Calculated results with some random noise added

At the approximate HSE06 level, interstitial Hf (Hf_i) diffusion in α-quartz germanium(IV) oxide (2+ charge state) (remark: The program warned of excitonic_instability at the lowest form or on the highest hop, so an electronic state may not be the lowest; At the highest saddle the closed shell isn't the lowest electronic state) shows a barrier to migration in the [0 0 1] direction of 2.99 eV.

At the approximate HSE06 level, vacancy-assisted diffusion of substitutional Ta on Sn sites in rutile tin(IV) oxide (3- charge state) shows a barrier to migration in the [0 0 1] direction of 4.4 eV.